# Predictions of a model fitted to DFT for possibly hypothetical materials (not first-principles results)

Zn2Ag5La5 (C2/m, #12) by ML-DFT-r2SCAN -> sunlight absorbed by an opaque piece 34.8 %
TaSr3Sb3O (Pnma, #62) by ML-r2SCAN and r2SCAN+rVV10 -> refractive index 2.85